KBaBeV₃O₁₀ (Cc) / ML-DFT-r2SCAN / vibrational free energy (100 K) 71.9 meV/atom
Ru₂B₃ (Cmcm) / ML-DFT-r2SCAN / largest atomic moment 0.242 μB
NaCuC₂ (P4/mmm) / ML-r2SCAN shifted to the HSE06 gap / refractive index at 589 nm 2.25
CaYSc2Si2S2 (Pmmn) / ML-DFT-r2SCAN / reflectance (650 nm) 40.9 %